Predictions of a model fitted to DFT for real and hypothetical materials (not calculations)

When PbZr0.25Ti0.75O3/SrZr0.25Ti0.75O3 on GdScO3(001) is calculated with an ML model of a dielectric-dependent hybrid with spin–orbit coupling (remark: this method failed a lab check), the valence band offset of PbZr₀.₂₅Ti₀.₇₅O₃ with respect to SrZr₀.₂₅Ti₀.₇₅O₃ is 1.0 eV.
We ran ML-r²SCAN on LaHfSe₃ (C2/m) and found that its predicted bandgap is 0.0 eV.